ML estimates for known or invented materials.

When the (30-1) surface of Li2B2SeS3 (C2) (from the bulk band edges) is calculated with ML-r2SCAN, the valence band maximum below the vacuum level is 5.89 eV.

We ran ML-r2SCAN on the (010) surface plane of monoclinic C₁₆H₁₄Cl₂O₃ (P2₁) (from the bulk band edges) and found that its valence band maximum below the vacuum level is 5.58 eV.

We ran ML-r2SCAN+rVV10 on the (010) surface plane of monoclinic Li₄S₃ (P2₁/c) (from the bulk band edges) and found that its valence band maximum below the vacuum level is 4.91 eV.

We ran ML-HSE06 on the (011) surface plane of orthorhombic LaMnInSe₃ (Pnma) (from the bulk band edges) and found that its valence band maximum below the vacuum level is 5.10 eV.

When the (112̄0) surface plane of rhombohedral zinc telluride (ZnTe) (R3m) (from the bulk band edges) is calculated with ML-r2SCAN+rVV10, the valence band maximum below the vacuum level is 5.34 eV.

When the (102) surface plane of tetragonal TiFeRuSi (P4/nmm) (from the bulk band edges) is calculated with ML-HSE06, the valence band maximum below the vacuum level is 4.29 eV.

We ran ML-HSE06 on the (012) surface plane of monoclinic Ca₂FeOsO₆ (P2₁/c) (from the bulk band edges) and found that its valence band maximum below the vacuum level is 5.92 eV.

When the (010) surface plane of monoclinic Tl₄GeS₇ (Pc) (from the bulk band edges) is calculated with ML-r2SCAN, the valence band maximum below the vacuum level is 5.30 eV.

When the (210) surface plane of cubic caesium nickel fluoride (CsNiF₃) (Pm3̄m) (from the bulk band edges) is calculated with ML-r2SCAN+U, the valence band maximum below the vacuum level is 6.71 eV.

We ran ML-HSE06 on the (101) surface of YS3 (P-421m) (from the bulk band edges) and found that its valence band maximum below the vacuum level is 5.77 eV.

We ran ML-HSE06 on the (0001) surface plane of rhombohedral InGaTe₃ (R3̄) (from the bulk band edges) and found that its valence band maximum below the vacuum level is 5.70 eV.

We ran ML-r2SCAN+rVV10 on the (101) surface plane of tetragonal potassium lead chloride (KPb₂Cl₅) (I4/mcm) (from the bulk band edges) and found that its valence band maximum below the vacuum level is 7.09 eV.

We ran ML-HSE06 on the (001) surface plane of alpha-zinc molybdenum oxide (from the bulk band edges) and found that its valence band maximum below the vacuum level is 8.95 eV.

We ran ML-HSE06 on the (11-1) surface of Gd2Cr3SiO14 (C2/c) (from the bulk band edges) and found that its valence band maximum below the vacuum level is 9.00 eV.

When the (100) surface plane of defect chalcopyrite zinc indium selenide (from the bulk band edges) is calculated with ML-HSE06, the valence band maximum below the vacuum level is 6.95 eV.

We ran ML-r2SCAN+rVV10 on the (001) surface plane of orthorhombic SrCaCd₂Sb₂F₂ (P2₁2₁2₁) (from the bulk band edges) and found that its valence band maximum below the vacuum level is 3.83 eV.

We ran ML-r2SCAN+rVV10 on the (001) surface plane of monoclinic KPbBiSe₃ (P2₁/m) (from the bulk band edges) and found that its valence band maximum below the vacuum level is 4.95 eV.

We ran ML-r2SCAN on the (010) surface plane of triclinic yttrium orthoborate (YBO₃) (P1̄) (from the bulk band edges) and found that its valence band maximum below the vacuum level is 7.01 eV.

When the (010) surface plane of orthorhombic CsSrGaSe₃ (Cmcm) (from the bulk band edges) is calculated with ML-HSE06, the valence band maximum below the vacuum level is 3.70 eV.

When the (010) surface plane of orthorhombic Cd₂Fe₃Si₅S₅ (Ima2) (from the bulk band edges) is calculated with ML-HSE06, the valence band maximum below the vacuum level is 5.56 eV.

We ran ML-r2SCAN on the (110) surface of CaCuGeIrPbS6 (P-1) (from the bulk band edges) and found that its valence band maximum below the vacuum level is 5.00 eV.

We ran ML-HSE06 on the (11̄1) surface plane of triclinic Gd₅Mo₂O₁₂ (P1) (from the bulk band edges) and found that its valence band maximum below the vacuum level is 5.01 eV.

When the (100) surface plane of tetragonal SrPb(PO₄)₂ (I4̄2m) (from the bulk band edges) is calculated with ML-HSE06, the valence band maximum below the vacuum level is 9.24 eV.

We ran ML-r2SCAN on the (203) surface plane of triclinic H₂₁C₁₂N₃O₅ (P1) (from the bulk band edges) and found that its valence band maximum below the vacuum level is 5.91 eV.